Surrogate-model predictions for known or invented materials.

We ran ML-DFT (r2SCAN) on a neutral Mg vacancy in Y2Mg3P4 (Ia-3) (Mg-rich chemical potentials) and found that its E_form is 3.80 eV.
When a neutral Se vacancy in Hg2CdSe3 (Cc) (Se-rich chemical potentials) is calculated with ML-hybrid DFT (HSE06), the E_form is 1.57 eV.
We ran ML-r²SCAN+rVV10 on a neutral Ni vacancy in NiPdRhS4 (Imma) (Ni-rich chemical potentials) and found that its E_form is 2.00 eV.
We ran ML-DFT (r2SCAN) on a neutral O vacancy in Ge2ON2 (Cmc21) (O-rich chemical potentials) and found that its E_form is 3.23 eV.
When a neutral Se vacancy in Rh2H8BiGeNSe4 (P21) (Se-rich chemical potentials) is calculated with ML-r²SCAN+rVV10, the E_form is 1.71 eV.
We ran ML-DFT (r2SCAN) on a neutral C vacancy in C13H16O3 (P21) (C-rich chemical potentials) and found that its E_form is 0.19 eV.
We ran ML-r²SCAN+rVV10 on a neutral S vacancy in SrHfAl2TeS5 (I41md) (S-rich) and found that its E_form is 3.50 eV.
When a neutral Mg vacancy in CsMg2Bi2 (C2/m) (Mg-rich chemical potentials) is calculated with ML-r²SCAN+rVV10, the E_form is 1.55 eV.
We ran ML-DFT (r2SCAN) on a neutral Ni vacancy in MgNi2 (Pnma) (Ni-rich chemical potentials) and found that its E_form is 0.82 eV.
When a neutral Zn vacancy in Sc2MnZnC (P4/mmm) (Zn-rich chemical potentials) is calculated with ML-DFT (r2SCAN), the E_form is 2.20 eV.
We ran ML-DFT (r2SCAN) on a neutral Se vacancy in Ta5Te3Se (Pbam) (Se-rich) and found that its E_form is 2.89 eV.
When a neutral S vacancy in Ga2Ge2S7 (Fd-3m) (S-rich chemical potentials) is calculated with ML-DFT (r2SCAN), the E_form is 0.66 eV.